# Estimates from a network trained on simulations (not calculations)

Crystal & Symmetry & Theory & Bulk modulus K [GPa] \\
\hline
As1 Bi2 La4 Te1 & No. 10 & ML-r2SCAN+rVV10 & 59 \\
Ba6Mg5In & Immm & ML-DFT-PBEsol & 18.7 \\
La6IrSn & Pm-3 & ML-DFT (r2SCAN) & 44.0 \\
Ba-Al-Sn compound Ba5Al2Sn & No. 140 & ML-DFT (r2SCAN) & 19.7 \\